Machine-learning estimates for real and hypothetical materials (not simulated directly).

rhombohedral W2Tc3Ti15Hf20N40 (space group #166)
functional: ML-r2SCAN
transverse speed of sound: 3.93 km s⁻¹

tetragonal VMn2Ti (space group #129)
functional: ML-r2SCAN
transverse speed of sound: 3.32 km s⁻¹

triclinic Ru2Tl2BaO7S2 (space group #2)
functional: ML-r2SCAN
transverse speed of sound: 1.61 km s⁻¹

rhombohedral YAgO2 (space group #166)
functional: ML-r²SCAN+U
transverse speed of sound: 2.27 km s⁻¹

rhombohedral Bi3AsTe6 (space group #160)
functional: ML-r2SCAN
transverse speed of sound: 1.57 km s⁻¹

Al2Zn4InBO10 (space group P312)
functional: ML-r2SCAN
transverse speed of sound: 3.55 km s⁻¹

trigonal Ta10SeS3 (space group #156)
functional: ML-r²SCAN+rVV10
transverse speed of sound: 2.12 km s⁻¹

Ta4CuAl (space group C2/m)
functional: ML-r2SCAN
transverse speed of sound: 2.37 km s⁻¹

C10H18N8BaO2 (space group P-1)
functional: ML-r²SCAN+rVV10
transverse speed of sound: 1.92 km s⁻¹

tetragonal InMoNb2 (space group #129)
functional: ML-r2SCAN
transverse speed of sound: 2.44 km s⁻¹

triclinic BiCu2O6V (space group #2)
functional: ML-r2SCAN
transverse speed of sound: 2.43 km s⁻¹

monoclinic HgCrSe4 (space group #10)
functional: ML-r²SCAN+rVV10
transverse speed of sound: 1.63 km s⁻¹

orthorhombic CrBa2BiO6 (space group #63)
functional: ML-r²SCAN+U
transverse speed of sound: 2.32 km s⁻¹

tetragonal potassium tetraperoxotantalate (space group #121)
functional: ML-r2SCAN
transverse speed of sound: 2.20 km s⁻¹

Ti(InCH)2 (space group C2/c)
functional: ML-r2SCAN
transverse speed of sound: 3.00 km s⁻¹

hexagonal Cr13Tb3B2 (space group #191)
functional: ML-r2SCAN
transverse speed of sound: 3.00 km s⁻¹

rhombohedral Re2CoSr4O12 (space group #166)
functional: ML-r²SCAN+U
transverse speed of sound: 2.97 km s⁻¹

Na3LiCu3Au9 (space group I4/mmm)
functional: ML-r2SCAN
transverse speed of sound: 1.43 km s⁻¹

Co4PdPt (space group Fm-3m)
functional: ML-r2SCAN
transverse speed of sound: 2.67 km s⁻¹

tetragonal CuMg2Hf3 (space group #123)
functional: ML-r2SCAN
transverse speed of sound: 2.17 km s⁻¹

LuNbMoPd3Se4 (space group P-3m1)
functional: ML-r²SCAN+rVV10
transverse speed of sound: 1.87 km s⁻¹

tetragonal ZnAgHfLa (space group #99)
functional: ML-r2SCAN
transverse speed of sound: 1.83 km s⁻¹

monoclinic VYbF7 (space group #14)
functional: ML-r²SCAN+U
transverse speed of sound: 2.49 km s⁻¹

monoclinic Hg3V2Ac3Se4F12 (space group #15)
functional: ML-r²SCAN+U
transverse speed of sound: 1.75 km s⁻¹

tetragonal Zn2Rh2Y3P3 (space group #107)
functional: ML-r2SCAN
transverse speed of sound: 2.94 km s⁻¹

monoclinic Hf4CSe5 (space group #12)
functional: ML-r2SCAN
transverse speed of sound: 2.47 km s⁻¹

tetragonal Bi2Ga3Eu4Ca3O3 (space group #107)
functional: ML-r2SCAN
transverse speed of sound: 2.32 km s⁻¹

tetragonal Pd2NpGe2 (space group #139)
functional: ML-r2SCAN
transverse speed of sound: 1.96 km s⁻¹

rhombohedral Fe3AlSi6O24 (space group #146)
functional: ML-r²SCAN+U
transverse speed of sound: 3.29 km s⁻¹

hexagonal Zr4SnP2Bi (space group #187)
functional: ML-r2SCAN
transverse speed of sound: 2.75 km s⁻¹

tetragonal Rh2HfY (space group #123)
functional: ML-r2SCAN
transverse speed of sound: 1.92 km s⁻¹

triclinic Sc6Si10O29 (space group #2)
functional: ML-r2SCAN
transverse speed of sound: 4.59 km s⁻¹